Estimates from a network trained on simulations (not calculations)

Crystal  Symmetry  System  Theory  Remark  Result
Ta₄Ir  I4/m  (1 0 1) slab  ML-r2SCAN meta-GGA  -  work function 3.93 eV
Ga₂S₅  I4/m  (1 1 0) slab  ML-r²SCAN+rVV10  -  ionization potential 6.05 eV
GeSi₃C₄  P-4m2  -  ML-vdW-DF-cx  -  predicted band gap 1.30 eV
tetragonal tin monophosphide  -  -  ML-r2SCAN meta-GGA  -  plasma frequency 7.53 eV
Mg₃Be₁₃C₁₁  P6₃/mmc  -  ML-DFT (PBEsol)  -  shear modulus 155 GPa
a-Si-Te-Sr-O (cation ratio Si:Te:Sr = 66:24:10)  -  -  ML-r²SCAN with HSE06's shift  a learned potential made the glass; this method failed a lab check  predicted Tauc gap 4.29 eV
Li₆Ca₈Zn₂NF₂₃  I4/mmm  -  ML-r2SCAN meta-GGA  -  formation energy -3.51 eV/atom
fcc Ag(111)/rhombohedral TlBiTe₂(0001) contact  -  -  ML-r²SCAN+rVV10 with HSE06 band edges  this method failed a lab check  electron barrier -0.44 eV
CaFe4Ga6  P-6m2  -  ML-r2SCAN meta-GGA  -  plasma frequency 2.61 eV
VPt₄  I4/m  (1 2 1) slab  ML-r2SCAN meta-GGA  -  adsorption energy of NH3 by r2SCAN -1.33 eV
amorphous silicon-antimony-selenium (25 at.% Si, 19 at.% Sb and 56 at.% Se)  -  -  ML-r²SCAN+rVV10  a learned potential made the glass  formation energy -0.28 eV/atom
CdBeS₂  I-42d  (1 0 3) slab, from the bulk band edges  ML-HSE06 hybrid DFT  -  ionization potential 6.88 eV